Estimates for ideal, clean interfaces

Pd7Se4(110) on Co2MnSi(111) by estimated r2SCAN+rVV10 -> work per unit area to separate the interface into two free surfaces 3.3 J/m2
Pm-3m TmIn3(110) on Imma Ca3GeO(121) by estimated r2SCAN+rVV10 (remark: this method failed a lab check: work of separation) -> work per unit area to separate the interface into two free surfaces 1.45 J/m2
Pnnm CrB4(100) on Fm-3m Co2MnGa(110) by estimated r2SCAN+rVV10 -> work per unit area to separate the interface into two free surfaces 4.6 J/m2
Cu3Au(100) on Cu2ZnSnS4(001) by estimated r2SCAN+rVV10 (remark: this method failed a lab check: work of separation) -> work per unit area to separate the interface into two free surfaces 1.73 J/m2
I41/amd Mo2N(001) on Pnma BaCl2(100) by estimated r2SCAN+rVV10 (remark: this method failed a lab check: work of separation) -> work per unit area to separate the interface into two free surfaces 0.63 J/m2
PtCoO2(01−12) covered by V(110) by estimated r2SCAN+rVV10 (remark: this method has passed no lab check, and failed one on pairs that react) -> reversible work per unit area to separate the interface into two free surfaces 4.57 J/m2
F-43m ZnSe(100) on Pa-3 RuS2(100) by estimated r2SCAN+rVV10 -> work per unit area to separate the interface into two free surfaces 1.07 J/m2
P6/mmm YB2(11-20) on Pnma CaSnO3(010) by estimated r2SCAN+rVV10 (remark: this method failed a lab check: work of separation) -> work per unit area to separate the interface into two free surfaces 2.72 J/m2
Rb2PtS2(011) on ilmenite-type CaSnO3(01-12) by estimated r2SCAN+rVV10 -> work per unit area to separate the interface into two free surfaces 0.52 J/m2
ZrO2-terminated BaZrO3(001) covered by Ca(001) by estimated r2SCAN+rVV10 (remark: this method failed a lab check: a work of adhesion's change between two substrates) -> reversible work per unit area to separate the interface into two free surfaces 1.01 J/m2
Ti5Se4(100) on Pd(100) by estimated r2SCAN+rVV10 -> work per unit area to separate the interface into two free surfaces 2.48 J/m2
Sr(0001) on CaP(10-10) by estimated r2SCAN+rVV10 (remark: this method failed a lab check: work of separation) -> work per unit area to separate the interface into two free surfaces 1.27 J/m2
Ti3InN(100) on ZrC(100) by estimated r2SCAN+rVV10 -> work per unit area to separate the interface into two free surfaces 2.71 J/m2
P4/mmm BaNb4O6(001) on P-3m1 Li2CeP2(0001) by estimated r2SCAN+rVV10 (remark: this method failed a lab check: work of separation) -> work per unit area to separate the interface into two free surfaces 1.06 J/m2
P-3m1 Cs2PtC2(10-10) on Fd-3m MgIn2S4(100) by estimated r2SCAN+rVV10 -> work per unit area to separate the interface into two free surfaces 0.48 J/m2
Pm-3m NdCd(110) on P4/mmm BaNb4O6(100) by estimated r2SCAN+rVV10 -> work per unit area to separate the interface into two free surfaces 2.28 J/m2
tetragonal zirconia-structured HfO2(101) covered by Sc(0001) by estimated r2SCAN+rVV10 (remark: this method failed a lab check: a work of adhesion's change between two substrates) -> reversible work per unit area to separate the interface into two free surfaces 2.15 J/m2
AlN(0001)A on CuAlSe2(101) by estimated r2SCAN+rVV10 -> work per unit area to separate the interface into two free surfaces 1.3 J/m2
Ti-terminated Ti5Si3(0001) covered by Os(0001) by estimated r2SCAN+rVV10 (remark: this method has passed no lab check, and failed one on pairs that react) -> reversible work per unit area to separate the interface into two free surfaces 4.37 J/m2
Fm-3m K2PdCl6(110) on Fd-3m ZnAl2S4(110) by estimated r2SCAN+rVV10 -> work per unit area to separate the interface into two free surfaces 0.35 J/m2
WC(11-20) on TbHg(111) by estimated r2SCAN+rVV10 -> work per unit area to separate the interface into two free surfaces 3.38 J/m2
SmRh(111) on c-BN(111)B by estimated r2SCAN+rVV10 (remark: this method failed a lab check: work of separation) -> work per unit area to separate the interface into two free surfaces 3.47 J/m2
monoclinic BiVO4(010) on CuCl(100) by estimated r2SCAN+rVV10 -> work per unit area to separate the interface into two free surfaces 0.74 J/m2
Pm-3m NiAl(111) on C2/m CuAl(001) by estimated r2SCAN+rVV10 -> work per unit area to separate the interface into two free surfaces 3.44 J/m2
MgPd(110) on HfMo2(110) by estimated r2SCAN+rVV10 -> work per unit area to separate the interface into two free surfaces 3.35 J/m2
RuSi(110) on SnO2(100) by estimated r2SCAN+rVV10 -> work per unit area to separate the interface into two free surfaces 2.24 J/m2
I-4 Zr3Te(110) on Fm-3m Ir(100) by estimated r2SCAN+rVV10 -> work per unit area to separate the interface into two free surfaces 6.21 J/m2
Ni2Si(101) on YZn(100) by estimated r2SCAN+rVV10 -> work per unit area to separate the interface into two free surfaces 3.49 J/m2
HfC(100) on Ni2In3(01-11) by estimated r2SCAN+rVV10 -> work per unit area to separate the interface into two free surfaces 1.59 J/m2
V2AlC(0001) on Ag3Sn(100) by estimated r2SCAN+rVV10 -> work per unit area to separate the interface into two free surfaces 3.5 J/m2
Ta(111) on GaTe(20-1) by estimated r2SCAN+rVV10 (remark: this method failed a lab check: work of separation) -> work per unit area to separate the interface into two free surfaces 1.73 J/m2
Pm-3m SrMg(100) on P63/mmc LaSeF(10-14) by estimated r2SCAN+rVV10 (remark: this method failed a lab check: work of separation) -> work per unit area to separate the interface into two free surfaces 1.28 J/m2